Estimated by a model fitted to DFT

Task: estimate the ML-HSE06 result for the Te_O substitutional defect with the Si-on-Al substitution as its nearest neighbour in α-Al2O3.
Answer: binding energy (positive if they attract) (between neutral defects) 1.04 eV

Task: estimate the estimated HSE06 result for a complex of Sn at a site normally held by Si and an extra Co atom between lattice sites at nearest-neighbour separation in HfSiO4 (I41/amd) (remark: shallow levels aren't counted).
Answer: energy of the +2/+1 transition above the valence band top 2.89 eV

Task: estimate the ML-HSE06 result for a single O interstitial paired with S substituting for O at nearest-neighbour distance in bixbyite In2O3 (Ia-3).
Answer: charge-conserving binding energy for S_O(+4) + O_i(+1) → S_O–O_i(+5) 2.06 eV

Task: estimate the surrogate HSE06 result for Zr on the Ca site next to a missing Ca atom in CaF2 (Fm-3m).
Answer: complex binding energy, Zr_Ca(+1) + v_Ca(-2) → Zr_Ca–v_Ca(-1) 0.97 eV

Task: estimate the ML-estimated HSE06 result for Hf on Zn's site next to Sc on Zn's site in sphalerite (ZnS).
Answer: association energy for Hf_Zn(+1) + Sc_Zn(+1) → Hf_Zn–Sc_Zn(+2) -0.18 eV

Q: What does ML-HSE06 give for the Li_Mo-Re_Mo complex in 2H-MoS2 (P63/mmc) (remark: shallow levels aren't counted)?
A: The -1/-2 ionization level above the VBM is 0.66 eV.

Task: estimate the surrogate HSE06 result for a single N interstitial and the Lu_La substitutional defect on neighbouring sites in hexagonal La2O3.
Answer: binding energy with pair and constituents neutral 0.21 eV

Task: estimate the estimated HSE result for the complex formed by vanadium at the Si position and Te at the C position in 4H-carborundum (remark: shallow levels aren't counted).
Answer: transition level ε(1+/2+) measured from the VBM 1.01 eV

Task: estimate the surrogate DFT-HSE06 result for interstitial chromium neighboring interstitial vanadium in diamond cubic silicon.
Answer: binding energy (positive if they attract) (Cr_i(0) + vanadium_i(0) → Cr_i–vanadium_i(0)) 1.11 eV

Task: estimate the ML-predicted HSE06 result for Si on the O site paired with a O vacancy with charge 0 in HfO2 (monoclinic).
Answer: migration energy 2.89 eV

Task: estimate the estimated r2SCAN result for Br interstitial, q = -1 in WSe2 (bulk 2H).
Answer: migration enthalpy 1.23 eV

Task: estimate the ML-HSE06 result for a complex of an extra, interstitial lithium atom and an extra, interstitial nitrogen atom in rutile TiO2 (remark: shallow levels aren't counted).
Answer: thermodynamic charge transition level (+2/+1) from the valence band 1.84 eV

Task: estimate the ML-r2SCAN result for Sr on interstitial sites with charge +2 in rutile GeO2.
Answer: migration barrier 0.82 eV

Q: What does ML-predicted HSE06 give for C_int^0 in BeO (wurtzite)?
A: The activation energy for migration is 1.74 eV.

Task: estimate the estimated HSE06 result for the V_As-V_As complex in zinc-blende AlAs (F-43m) (remark: shallow levels aren't counted).
Answer: thermodynamic +2/0 level above the valence band 0.89 eV

Task: estimate the surrogate HSE06 result for an interstitial Cr atom adjacent to Ge substituting for Zr in baddeleyite (ZrO2) (remark: shallow levels aren't counted).
Answer: transition level above valence band (+3/+2) 1.89 eV

Task: estimate the ML-HSE06 result for one Sn atom in place of a host Si atom as a nearest neighbour of a vacancy left by a missing Si atom in low quartz (SiO2) (remark: shallow levels aren't counted).
Answer: -1/-2 charge-state transition energy above the VBM 4.95 eV

Q: What does ML-HSE06 give for a vacancy of Sr next to interstitial N in tetragonal SrTiO3 (remark: shallow levels aren't counted)?
A: The transition level below conduction band (-1/-2) is 1.18 eV.

Q: What does ML-estimated HSE06 give for C on O's site next to I on O's site in HfZrO4 (Pc) (an ordered alloy) (remark: shallow levels aren't counted)?
A: The +1/-1 transition level relative to the CBM (downward) is 2.31 eV.

Q: What does ML-estimated HSE06 give for Nb substituting for Al with a single Ni interstitial as its nearest neighbour in wurtzite AlN (P63mc) (remark: shallow levels aren't counted)?
A: The 0/-1 level relative to the VBM is 5.05 eV.

Q: What does estimated HSE06 give for the Cl_O-Sc_Sn pair in litharge-type SnO?
A: The binding energy for Cl_O(+1) + Sc_Sn(-1) → Cl_O–Sc_Sn(0) is 0.47 eV.

Q: What does ML-estimated r2SCAN give for interstitial Y diffusion in GaSb (F-43m) (zinc-blende, charge +1)?
A: The diffusion barrier is 1.38 eV.

Task: estimate the ML-predicted HSE06 result for a Ru atom occupying a Ge site beside Ga substituting for Si in zinc-blende SiGe (F-43m) (an ordered alloy).
Answer: neutral complex dissociation energy 1.36 eV

Task: estimate the ML-HSE06 result for I substituting Te and migrating via a Te vacancy [-1] in zinc-blende ZnTe.
Answer: migration barrier 2.3 eV

Task: estimate the surrogate HSE06 result for Ge on Si's site next to Sn on Si's site in β-Si3N4.
Answer: neutral-state association energy -0.09 eV

Q: What does estimated r2SCAN give for the Ni_Co–V_Co complex in fluorite-type CoSi2?
A: The kinetic barrier to long-range diffusion is 2.56 eV.

Task: estimate the ML-estimated HSE06 result for a nearest-neighbor pair of interstitial Fe and a La atom occupying a Zr site in ZrSiO4 (I41/amd).
Answer: neutral complex dissociation energy 4.41 eV

Q: What does ML-estimated HSE06 give for La substituting for Ga as a nearest neighbour of the H interstitial in InGaZnO4 (P2/m) (an ordered alloy)?
A: The fixed-charge binding energy for La_Ga(0) + H_i(+1) → La_Ga–H_i(+1) is 0.28 eV.

Task: estimate the ML-predicted HSE06 result for Be on B's site next to Ti on B's site in bulk hexagonal BN (remark: shallow levels aren't counted).
Answer: transition level above valence band (+1/0) 0.1 eV

Q: What does surrogate HSE06 give for a single F interstitial next to S on the N sublattice in wurtzite GaN (P63mc)?
A: The stabilization energy of the pair in S_N(+1) + F_i(-1) → S_N–F_i(0) is 0.67 eV.

Task: estimate the estimated HSE06 result for Te at an O site beside Ge in place of one Ga atom in β-Ga2O3 (remark: shallow levels aren't counted).
Answer: +5/+3 thermodynamic level (from VBM) 0.57 eV

Task: estimate the ML-estimated HSE06 result for the Be_Cu-Nb_Cu pair in cuprite Cu2O.
Answer: binding energy of the complex formed via Be_Cu(+1) + Nb_Cu(+2) → Be_Cu–Nb_Cu(+3) -0.73 eV